LaSrIrO6 (space group P312) by ML-r²SCAN -> bulk modulus K 96 GPa
Cu6LaCa2 (space group P6/mmm) by ML-r²SCAN -> bulk modulus K 63 GPa